Calculated results with some random noise added

approximate HSE06 gives Ta in place of one Hf atom beside Al at a Hf site in HfZrO4 [Pc] (an ordered alloy) (remark: the host may rearrange around Al_Hf–Ta_Hf(+2)) a thermodynamic +2/+1 level above the valence band of 0.28 eV. approximate HSE06 gives N migration by the interstitial mechanism in C [Fd-3m] (diamond-cubic, charge 0, unpaired electrons: 1) a rate-limiting migration barrier (in all three dimensions) of 1.47 eV. approximate HSE06 gives a complex of hafnium in place of one zirconium atom and tantalum on the zirconium site in monoclinic ZrO2 a transition level above valence band (+1/0) of 4.46 eV. approximate HSE06 predicts that one N atom in place of a host C atom in the first coordination shell of a single C vacancy in 4H-SiC has a transition level above valence band (0/-1) of 2.38 eV. approximate r2SCAN gives Fe(i) [+3] in HfSiO4 [I41/amd] (zircon-type, unpaired electrons: 5) a migration energy (along [0 0 1]) of 0.27 eV. approximate HSE06 predicts that Fe on Ga's site next to Mg on Ga's site in β-Ga2O3 [C2/m] has a stabilization energy of the pair in Fe_Ga(+1) + Mg_Ga(0) → Fe_Ga–Mg_Ga(+1) of 0.33 eV. approximate HSE06 gives a F interstitial beside substitutional W on the In sublattice in crystalline InGaZnO4, with Ga and Zn ordered in rows (remark: W_In(+3) may not be converged; F_i can rearrange into a lower defect) a binding energy evaluated at mid-gap of 1.53 eV. approximate HSE06 gives S occupying one N site paired with Ca substituting for Ga at nearest-neighbour distance in α-GaN an association energy for Ca_Ga(0) + S_N(+1) → Ca_Ga–S_N(+1) of 0.3 eV. approximate HSE06 predicts that Sc on Hf's site next to Sc on Hf's site in monoclinic HfO2 has a binding energy (positive if they attract) (between neutral defects) of 1.36 eV. approximate HSE06 gives Mg at a site normally held by Al immediately neighbouring the O vacancy in sapphire (Al2O3) (remark: at or just beyond a band edge in HSE06) a -1/-3 ionization level above the VBM of 8.15 eV. approximate HSE06 gives the In_Zn-H_i pair in wurtzite ZnO a binding energy (positive if they attract) (In_Zn(+1) + H_i(+1) → In_Zn–H_i(+2)) of 0.16 eV. approximate HSE06 predicts that Zn on Al's site next to interstitial H in wurtzite AlN has a binding energy for E_F pinned at mid-gap of 1.53 eV. approximate HSE06 predicts that C on Si's site next to P on Si's site in zinc-blende SiGe [F-43m] (an ordered alloy) (remark: C_Si–P_Si(+1) can rearrange into a lower defect; C_Si(0) can rearrange into a lower defect; P_Si(+1) can rearrange into a lower defect) has a binding energy (positive if they attract) (Fermi level at the valence band's top) of -0.11 eV. approximate HSE06 predicts that the O_S substitutional defect in the first coordination shell of an empty S lattice site in 2H-MoS2 has a complex binding energy, O_S(0) + v_S(-1) → O_S–v_S(-1) of 0.13 eV. approximate HSE06 predicts that the nearest-neighbour configuration of the Sn-on-Ga substitution and N on the As sublattice in zinc-blende GaAs has a binding energy (positive if they attract) (between neutral defects) of 0.37 eV. approximate HSE06 gives the nearest-neighbour configuration of interstitial H and a single N atom replacing S in bulk 2H-WS2 a pair binding energy for a Fermi level at the conduction band's bottom of 2.03 eV. approximate HSE06 predicts that interstitial F next to interstitial F in bixbyite In2O3 (remark: F_i–F_i(+1) can rearrange into a lower defect; F_i–F_i can rearrange into a lower defect; F_i(+1) can rearrange into a lower defect; F_i can rearrange into a lower defect) has a binding energy (Fermi level at the host's own trapped hole's level) of 0.18 eV. approximate HSE06 predicts that gallium replacing a phosphorus atom in zinc-blende InP has a 0/-1 ionization level above the VBM of 1.03 eV. approximate HSE06 predicts that a single Sn atom replacing Si and S occupying one Si site side by side in Si-I has a location of ε(+2/+1) above the valence band edge of 0.12 eV. approximate HSE06 predicts that one B atom in place of a host Si atom as a nearest neighbour of the V_O defect in α-quartz SiO2 has a +1/0 charge-state transition energy above the VBM of 4.72 eV. approximate HSE06 predicts that Zn atom at an interstitial site, q = +2 in β-Si3N4 (remark: The lowest form's or the saddle's largest moves, in the smaller cell and then in HSE06, add up to over 0.8 Å, so HSE06's value is less sure) has a migration barrier (along [0 0 1]) of 0.14 eV.